ML-HSE06 predicts that C on N's site in Ba3Ca2Si2N6 (space group C2/c) (remark: further charges may be stable) has a transition level ε(0/-) measured from the VBM of 1.25 eV.
ML-r2SCAN+rVV10 with HSE06 band edges predicts that P on S's site in SnSeS (space group P3m1) (remark: further charges may be stable) has a transition level ε(0/-) measured from the VBM of 0.84 eV.
ML-r2SCAN with HSE06 band edges predicts that lithium on the magnesium site in Mg$_{2}$N$_{2}$O$_{7}$ (space group P2$_{1}$/c) (remark: further charges may be stable) has a transition level ε(0/-) measured from the VBM of 1.90 eV.
ML-HSE06 predicts that gallium on the tellurium site in Li$_{6}$Mo$_{2}$Se$_{4}$Te$_{3}$ (space group P312) (remark: further charges may be stable) has a transition level ε(0/-) measured from the VBM of 0.85 eV.
ML-HSE06 predicts that tellurium on the calcium site in CaOTeZn (space group P6$_{3}$mc) (remark: further charges may be stable) has a transition level ε(0/-) measured from the VBM of 1.68 eV.
ML-HSE06 gives beryllium on the boron site in nordenskiöldine (B$_{2}$CaO$_{6}$Sn) (remark: further charges may be stable) a transition level ε(0/-) measured from the VBM of 1.37 eV.
ML-r2SCAN with HSE06 band edges predicts that K on Se's site in KV5Se8 (space group Cm) (remark: further charges may be stable) has a transition level ε(0/-) measured from the VBM of 0.77 eV.
ML-r2SCAN+rVV10 with HSE06 band edges predicts that tin on the sulfur site in Li$_{6}$Mg$_{2}$S$_{6}$Sn (space group R$\bar{3}$) (remark: further charges may be stable) has a transition level ε(0/-) measured from the VBM of 1.65 eV.
ML-HSE06 predicts that lithium on the calcium site in Ag$_{2}$CaSe$_{4}$Si (space group I222) (remark: further charges may be stable) has a transition level ε(0/-) measured from the VBM of 0.00 eV.
ML-HSE06 gives nickel on the magnesium site in CuGaMg$_{2}$Se$_{4}$ (space group I$\bar{4}$2m) (remark: further charges may be stable) a transition level ε(0/-) measured from the VBM of 1.69 eV.
ML-HSE06 predicts that gallium on the magnesium site in MgNa$_{2}$O$_{12}$Si$_{5}$ pyroxene (remark: further charges may be stable) has a transition level ε(0/-) measured from the VBM of 5.98 eV.
ML-r2SCAN with HSE06 band edges predicts that gallium on the silicon site in AgGaS$_{4}$Si (space group I$\bar{4}$) (remark: further charges may be stable) has a transition level ε(0/-) measured from the VBM of 0.65 eV.